| formula | symmetry | system | functional | LTC along the c-axis [W m-1 K-1] |
|---|---|---|---|---|
| Ga$_2$S$_3$ (digallium trisulfide) | Pbca | at 300 K | ML-DFT-r2SCAN | 4.3 |